Machine-learning estimates, not calculations

Formula  Method  Remark  W<sub>sep</sub> [J m-2]
LaCuO<sub>2</sub>(01-12) (R-3m)/RbN<sub>3</sub>(001) (I4/mcm) stack  ML-predicted r²SCAN+rVV10  -  0.53
Sn(110) (I4<sub>1</sub>/amd)/AlSb(111)B (F-43m) stack  ML-predicted r²SCAN+rVV10  this method failed a lab check: work of separation  1.04
Ti<sub>2</sub>AlC(0001) (P6<sub>3</sub>/mmc)/TmOI(001) (P4/nmm) stack  ML-predicted r²SCAN+rVV10  this method failed a lab check: work of separation  1.09
CdP<sub>2</sub>(100) (Pna2<sub>1</sub>)/SrS(100) (Fm-3m) stack  ML-predicted r²SCAN+rVV10  -  0.47
Ti<sub>2</sub>AlN(0001) (P6<sub>3</sub>/mmc)/Ta<sub>2</sub>GaC(0001) (P6<sub>3</sub>/mmc) stack  ML-predicted r²SCAN+rVV10  -  5.81
ZrN(100) (Fm-3m)/Pd<sub>3</sub>S(111) (Cmcm) stack  ML-predicted r²SCAN+rVV10  -  2.8
HfGeTe<sub>4</sub>(010) (Cmc2<sub>1</sub>)/CaZrO<sub>3</sub>(100) (Pnma) stack  ML-predicted r²SCAN+rVV10  -  0.4
Nb<sub>5</sub>N<sub>6</sub>(0001) (P6<sub>3</sub>/mcm)/Ru(0001) (P6<sub>3</sub>/mmc) stack  ML-predicted r²SCAN+rVV10  -  2.45
Li(110) (Im-3m)/Mn<sub>3</sub>Ga(001) (I4/mmm) stack  ML-predicted r²SCAN+rVV10  -  1.95
P-3m1 PtSe2(0001) on F-43m GaP(110)  ML-predicted r²SCAN+rVV10  this method failed a lab check: work of separation  0.27
Pm-3m LaCd(100) on Fdd2 Y3Ge5(001)  ML-predicted r²SCAN+rVV10  -  2.4
TaTe<sub>4</sub>(100) (P4/mcc)/TiSe(10-10) (P6<sub>3</sub>/mmc) stack  ML-predicted r²SCAN+rVV10  -  1.01
Cr<sub>3</sub>C(001) (Pnma)/Ti<sub>3</sub>O(10-10) (P-31c) stack  ML-predicted r²SCAN+rVV10  -  4.92
Li(110)/Si-terminated Mo<sub>5</sub>Si<sub>3</sub>(110) (W5Si3 type) interface  ML-predicted r²SCAN+rVV10  this method has passed no lab check, and failed one on pairs that react  2.13
I4/mmm NbPd3(001) on I4/mmm Pt2Si(100)  ML-predicted r²SCAN+rVV10  -  4.05
Cu<sub>2</sub>GeTe<sub>3</sub>(010) (Imm2)/Zr(0001) (P6<sub>3</sub>/mmc) stack  ML-predicted r²SCAN+rVV10  -  2.41
TiS<sub>2</sub>(0001) (P-3m1)/AlO<sub>2</sub>H(100) (Pnma) stack  ML-predicted r²SCAN+rVV10  -  0.29
HfIr<sub>3</sub>(110) (Pm-3m)/CaSnO<sub>3</sub>(001) (Pnma) stack  ML-predicted r²SCAN+rVV10  this method failed a lab check: work of separation  2.86
Ni(110) (Fm-3m)/AgBr(110) (Fm-3m) stack  ML-predicted r²SCAN+rVV10  this method failed a lab check: work of separation  1.63
BaCO<sub>3</sub>(001) (Pnma)/Ca<sub>2</sub>SiO<sub>4</sub>(110) (Pnma) stack  ML-predicted r²SCAN+rVV10  -  1.21
SrGa<sub>4</sub>(101) (I4/mmm)/PdS<sub>2</sub>(001) (Pbca) stack  ML-predicted r²SCAN+rVV10  this method failed a lab check: work of separation  0.94
Ce(001)/ZrSiO<sub>4</sub>(101) (zircon type) interface  ML-predicted r²SCAN+rVV10  this method failed a lab check: a work of adhesion's change between two substrates  1.88
BaSe(100) (Fm-3m)/ZrSiO<sub>4</sub>(110) (I4<sub>1</sub>/amd) stack  ML-predicted r²SCAN+rVV10  -  0.38
P63/mmc SrIn2P2(0001) on P63/mmc Sc2O2S(0001)  ML-predicted r²SCAN+rVV10  -  0.57
Cmcm HfSi2(021) on P63/mmc MnSb(10-10)  ML-predicted r²SCAN+rVV10  -  1.72
W(111) (Pm-3n)/Ba<sub>4</sub>Sb<sub>2</sub>O(001) (I4/mmm) stack  ML-predicted r²SCAN+rVV10  this method failed a lab check: work of separation  1.84
RuAl(110)/ZnO(10−10) (wurtzite type) interface  ML-predicted r²SCAN+rVV10  this method failed a lab check: a work of adhesion's change between two substrates  1.92
K(110)/TaN(001) (rock salt structure) interface  ML-predicted r²SCAN+rVV10  this method has passed no lab check, and failed one on pairs that react  0.68
Pa-3 CuS2(110) on Pm-3m ZrRu(100)  ML-predicted r²SCAN+rVV10  -  5.29
SnO<sub>2</sub>(101) (P4<sub>2</sub>/mnm)/RbDyO<sub>2</sub>(0001) (R-3m) stack  ML-predicted r²SCAN+rVV10  -  0.61
CuAu(001) (P4/mmm)/SrAs(10-10) (P-62m) stack  ML-predicted r²SCAN+rVV10  this method failed a lab check: work of separation  1.92
AuSn(10-11) (P6<sub>3</sub>/mmc)/Th(111) (Fm-3m) stack  ML-predicted r²SCAN+rVV10  -  2.63